Short answer: ML-estimated volume per atom of NaH<sub>4</sub>UClO<sub>5</sub> is 12.48 Å³.